Estimates for ideal, clean interfaces

According to surrogate r²SCAN+rVV10, tetragonal W<sub>5</sub>Si<sub>3</sub> (101) deposited on CsCl-type YbIn (111) has a work of separation of 2.78 J m⁻².
According to surrogate r²SCAN+rVV10, fcc Pd (110) deposited on tetragonal InGaSb<sub>2</sub> (100) [zincblende (110)] (remark: this method failed a lab check: work of separation) has a work of separation of 2.9 J m⁻².